Q: What does ML-r2SCAN with hybrid band edges give for the gallium nitride/amorphous Ge0.8In0.2O1.9 interface (remark: a learned potential made the glass; this method failed a lab check)?
A: The conduction band offset (CBO, barrier for electrons) is 0.09 eV.

Task: estimate the ML-r2SCAN with hybrid band edges result for the 4H-SiC/amorphous Be0.5Tm0.5O1.71Ta0.19 interface (remark: a learned potential made the glass; this method failed a lab check; 4f levels left out).
Answer: conduction band offset (CBO, barrier for electrons) 0.70 eV

Q: What does ML-r2SCAN with hybrid band edges give for the Ga2AsP/amorphous Al0.8Y0.2O1.5 interface (remark: a learned potential made the glass; this method failed a lab check)?
A: The conduction band offset (CBO, barrier for electrons) is 1.82 eV.

Q: What does ML-r2SCAN with hybrid band edges give for the gallium nitride/amorphous Hf0.7In0.3O1.85 interface (remark: a learned potential made the glass; this method failed a lab check)?
A: The conduction band offset (CBO, barrier for electrons) is 0.48 eV.

Task: estimate the ML-r2SCAN with hybrid band edges result for amorphous Ba0.7Si0.3O0.95N0.24 on InAs (remark: a learned potential made the glass; this method failed a lab check).
Answer: conduction band offset (CBO, barrier for electrons) 2.56 eV

Q: What does ML-r2SCAN with hybrid band edges give for the monolayer molybdenum disulfide/amorphous Ti0.7Be0.3O1.7 interface (remark: a learned potential made the glass; this method failed a lab check)?
A: The conduction band offset (CBO, barrier for electrons) is 0.75 eV.

Q: What does ML-r2SCAN with hybrid band edges give for the gallium arsenide/amorphous P0.9Sc0.1O2.4 interface (remark: a learned potential made the glass; this method failed a lab check)?
A: The conduction band offset (CBO, barrier for electrons) is 4.19 eV.

Task: estimate the ML-r2SCAN with hybrid band edges result for the Ga2AsSb/amorphous Zr0.6Al0.4N1.2 interface (remark: a learned potential made the glass; this method failed a lab check).
Answer: conduction band offset (CBO, barrier for electrons) 0.99 eV